ML estimates for known or invented materials

Q: What does ML-r²SCAN give for Mg2Co2P (space group P4/mbm)?
A: The estimated band gap is 0.00 eV.

Task: estimate the ML-r²SCAN result for Y6Zn7Ga2Cu (space group I4/mmm).
Answer: estimated band gap 0.00 eV

Q: What does ML-r2SCAN+rVV10 give for K2PbBi2O6 (space group C2/m)?
A: The estimated band gap is 1.73 eV.

Task: estimate the ML-r2SCAN+rVV10 result for Hf2CoTe7As9S7 (space group P4/nmm).
Answer: estimated band gap 0.00 eV

Task: estimate the ML-r²SCAN result for Ti4CuBi8Pd3 (space group P4/nmm).
Answer: estimated band gap 0.00 eV

Q: What does ML-r²SCAN give for FeAl6In (space group P4/mmm)?
A: The estimated band gap is 0.00 eV.

Q: What does ML-r²SCAN give for Y5Ta5Al4Zn2Fe4 (space group I4/mmm)?
A: The estimated band gap is 0.00 eV.

Task: estimate the ML-r2SCAN+D4 result for Hf4ScInN4 (space group P4/mbm).
Answer: estimated band gap 0.00 eV

Task: estimate the ML-r²SCAN result for Cu2PtGeSe4 (space group I-43m).
Answer: estimated band gap 0.00 eV

Task: estimate the ML-r²SCAN result for KZr2F8 (space group C2/m).
Answer: estimated band gap 0.00 eV

Task: estimate the ML-r2SCAN+D4 result for CuAs2O4 (space group P42/mbc).
Answer: estimated band gap 1.60 eV

Q: What does ML-r²SCAN give for Lu3ScAlSe7 (space group P63)?
A: The estimated band gap is 0.00 eV.

Q: What does ML-r2SCAN+rVV10 give for KRb3La3YSb4 (space group P1)?
A: The estimated band gap is 0.00 eV.

Q: What does ML-r²SCAN give for Th5O4 (space group Cmcm)?
A: The estimated band gap is 0.00 eV.

Task: estimate the ML-r²SCAN result for MgAl5Si4 (space group P-4m2).
Answer: estimated band gap 0.00 eV

Task: estimate the ML-r²SCAN result for Ba2Tl5O7 (space group C2/m).
Answer: estimated band gap 0.86 eV

Task: estimate the ML-r2SCAN+rVV10 result for BaAg6Ge2 (space group R-3m).
Answer: estimated band gap 0.00 eV

Task: estimate the ML-r²SCAN result for Y4Ag10SeS8 (space group Cmcm).
Answer: estimated band gap 0.58 eV

Q: What does ML-r²SCAN give for Ti12Ga3Ge (space group Pmmm)?
A: The estimated band gap is 0.00 eV.

Q: What does ML-r²SCAN give for K2TiO3 (space group Pnma)?
A: The estimated band gap is 4.25 eV.

Q: What does ML-r²SCAN give for Ti6GaSnIr4Pd (space group P-1)?
A: The estimated band gap is 0.00 eV.

Task: estimate the ML-r²SCAN result for LaYb3Ni8Ag2As6 (space group P-4m2).
Answer: estimated band gap 0.00 eV

Task: estimate the ML-r2SCAN+rVV10 result for La4Mn2As5 (space group P-3m1).
Answer: estimated band gap 0.00 eV

Task: estimate the ML-DFT-LDA result for In3WN5 (space group P21).
Answer: estimated band gap 0.89 eV